Calculated results with some random noise added

[approximate HSE06] wurtzite GaN, As_N-S_N complex: pair binding energy at total charge +1 = 0.14 eV
[approximate HSE06] rutile SnO2 [P42/mnm], Zn replacing a Sn atom paired with a H atom at an interstitial site: neutral binding energy = 3.06 eV
[approximate HSE06] corundum (Al2O3), single O vacancy and H at an interstitial site side by side: binding energy associated with v_O(+2) + H_i(+1) → v_O–H_i(+3) = -0.06 eV
[approximate HSE06] 4H-SiC [P63mc], substitutional Si on the C sublattice beside O replacing a C atom: binding energy (positive if they attract) (between neutral defects) = 1.56 eV